Surrogate-model predictions

According to ML-r2SCAN+rVV10, a HfN(100) [Fm-3m]/WSi2(001) [I4/mmm] stack has a work of interfacial separation of 3.07 J m⁻².
According to ML-r2SCAN+rVV10, Fm-3m Cu(111) on Pbam Ca2SnO4(010) (remark: this method failed a lab check: work of separation) has a work of interfacial separation of 1.4 J m⁻².
According to ML-r2SCAN+rVV10, a HfN(100) [Fm-3m]/TiSe(10-10) [P63/mmc] stack has a work of interfacial separation of 1.06 J m⁻².
According to ML-r2SCAN+rVV10, a BiOF(001) [P4/nmm]/BaI2(100) [Pnma] stack has a work of interfacial separation of 0.33 J m⁻².
According to ML-r2SCAN+rVV10, a MgSiN2(010) [Pna21]/K3AuO(100) [Pm-3m] stack has a work of interfacial separation of 0.71 J m⁻².
At the ML-r2SCAN+rVV10 level, a HfMo2(100) [Fd-3m]/Si3Ge(112) [P-4m2] [diamond structure (110)] stack (remark: this method failed a lab check: work of separation) shows a work of interfacial separation of 4.58 J m⁻².
At the ML-r2SCAN+rVV10 level, a TaNi3(010) [Pmmn]/Li3Sb(110) [Fm-3m] stack (remark: this method failed a lab check: work of separation) shows a work of interfacial separation of 2.39 J m⁻².
At the ML-r2SCAN+rVV10 level, P63/mmc Sr(10-10) on P-31m Ta2N(11-2-1) shows a work of interfacial separation of 1.75 J m⁻².
According to ML-r2SCAN+rVV10, Pm-3n W(100) on I41/a CaMoO4(001) (remark: this method failed a lab check: work of separation) has a work of interfacial separation of 2.26 J m⁻².
According to ML-r2SCAN+rVV10, a ScRh3(100) [Pm-3m]/SrBi2Ta2O9(100) [Cmc21] stack (remark: this method failed a lab check: work of separation) has a work of interfacial separation of 2.89 J m⁻².
According to ML-r2SCAN+rVV10, a W(110) [Im-3m]/ZrH2(101) [I4/mmm] stack has a work of interfacial separation of 3.62 J m⁻².
At the ML-r2SCAN+rVV10 level, a Co2B(110) [I4/mcm]/BaGeO3(001) [P212121] stack (remark: this method failed a lab check: work of separation) shows a work of interfacial separation of 1.06 J m⁻².
According to ML-r2SCAN+rVV10, a CuMnAs(100) [P4/nmm]/CoSi(100) [P213] stack has a work of interfacial separation of 2.64 J m⁻².
According to ML-r2SCAN+rVV10, P63/mmc Cd(10-10) on Cmcm HfGe2(021) has a work of interfacial separation of 1.23 J m⁻².
According to ML-r2SCAN+rVV10, a Ti3O(0001) [P-31c]/Cu3Al(100) [Pmmn] stack has a work of interfacial separation of 3.98 J m⁻².
At the ML-r2SCAN+rVV10 level, Fm-3m Co2MnSn(100) on Fm-3m LaBi(100) shows a work of interfacial separation of 2.2 J m⁻².
At the ML-r2SCAN+rVV10 level, a Hf2S(0001) [P63/mmc]/Ta2Se(001) [P4/nmm] stack shows a work of interfacial separation of 1.97 J m⁻².
According to ML-r2SCAN+rVV10, a Mo(100) [Im-3m]/Ti3Al(0001) [P63/mmc] stack has a work of interfacial separation of 4.58 J m⁻².
At the ML-r2SCAN+rVV10 level, an AcH2(110) [Fm-3m]/W5Si3(110) [I4/mcm] stack shows a work of interfacial separation of 1.68 J m⁻².
At the ML-r2SCAN+rVV10 level, Fm-3m Cu(100) on R-3m BaGeF6(10-10) (remark: this method failed a lab check: work of separation) shows a work of interfacial separation of 0.37 J m⁻².
At the ML-r2SCAN+rVV10 level, a Sr2NI(0001) [R-3m]/GaAs(111)A [F-43m] stack shows a work of interfacial separation of 0.54 J m⁻².
According to ML-r2SCAN+rVV10, a Zr(10-10) [P63/mmc]/CaSnO3(01-12) [R-3] stack (remark: this method failed a lab check: work of separation) has a work of interfacial separation of 3.4 J m⁻².
According to ML-r2SCAN+rVV10, a Cu(100) [Fm-3m]/GaSe(0001) [P-6m2] stack (remark: this method failed a lab check: work of separation) has a work of interfacial separation of 0.73 J m⁻².
At the ML-r2SCAN+rVV10 level, a PdTe2(0001) [P-3m1]/ZrB12(111) [Fm-3m] stack shows a work of interfacial separation of 1.5 J m⁻².
At the ML-r2SCAN+rVV10 level, P4/mmm FePt(101) on Im-3m Ta(111) shows a work of interfacial separation of 4.42 J m⁻².
According to ML-r2SCAN+rVV10, a NiSb2(010) [Pnnm]/NaCl(100) [Fm-3m] stack (remark: this method failed a lab check: work of separation) has a work of interfacial separation of 0.21 J m⁻².
According to ML-r2SCAN+rVV10, Fm-3m Cu(100) on Im-3m Ta(111) has a work of interfacial separation of 3.7 J m⁻².
At the ML-r2SCAN+rVV10 level, Pm-3m RuAl(100) on I41md TaAs(001) shows a work of interfacial separation of 5.76 J m⁻².
At the ML-r2SCAN+rVV10 level, a V(111) [Im-3m]/Zn2PN3(100) [Cmc21] stack (remark: this method failed a lab check: work of separation) shows a work of interfacial separation of 3.41 J m⁻².
At the ML-r2SCAN+rVV10 level, a Si3Ge(210) [P-4m2] [diamond structure (310)]/CaS(100) [Fm-3m] stack shows a work of interfacial separation of 0.65 J m⁻².
According to ML-r2SCAN+rVV10, Rh(001) bonded to Na2O(111) (remark: this method failed a lab check: a work of adhesion's change between two substrates) has a work of separation (WoS) of 0.78 J m⁻².
At the ML-r2SCAN+rVV10 level, a Rh(111) [Fm-3m]/BiSe2(10-1) [C2/m] stack (remark: this method failed a lab check: work of separation) shows a work of interfacial separation of 2.46 J m⁻².